Estimates for ideal, clean interfaces

Task: estimate the surrogate r2SCAN+rVV10 result for R-3m SrSn2As2(0001) on Im-3m Na(110).
Answer: ideal work of separation 0.62 J/m^2